Machine-learning estimates, not calculations

| formula | theory | work of interfacial separation [J m⁻²] |
|---|---|---|
| cubic AcH₂(111)/cubic LaPt₂(111) junction | ML-estimated r2SCAN+rVV10 | 1.71 |